{"formula": "indium oxyfluoride (InOF)", "sg": "Pnma, No. 62", "case": "(1 0 0) surface", "xc": "ML-r2SCAN+rVV10", "ionization potential (IP) [eV]": 7.7}
{"formula": "MgBiTe3As2", "sg": "Pmc21, No. 26", "case": "(0 1 0) surface", "xc": "ML-r²SCAN", "ionization potential (IP) [eV]": 4.9}
{"formula": "Al2Cd3Se7S", "sg": "I-4, No. 82", "case": "(1 1 6) surface", "xc": "ML-r²SCAN", "ionization potential (IP) [eV]": 5.7}
{"formula": "lanthanum disilicate (La2Si2O7)", "sg": "P21/c, No. 14", "case": "(0 0 1) surface", "xc": "ML-r2SCAN+rVV10", "ionization potential (IP) [eV]": 6.5}